compound  symmetry  method  daylight transmission at 10 nm thickness [%]
Ta3Nb18Pd2W  P2/c, #13  ML-r2SCAN  18.1
La2IrGa3  Pmmm, #47  ML-r2SCAN  32.8
NiRuIn2  Fm-3m, #225  ML-r2SCAN  32.8
ZrPt6Ag5  P-3m1, #164  ML-r2SCAN  24.5
Ba5Ga5Ge  P-6m2  ML-r2SCAN  24.9
Pb4MoSb3O13  Cmmm, #65  ML-r2SCAN  82.1
Ti9In8Ga4Co27  P4/mmm, #123  ML-r2SCAN  16.8
Mn2Ni3RhSi4  P-4m2, #115  ML-r2SCAN  23.0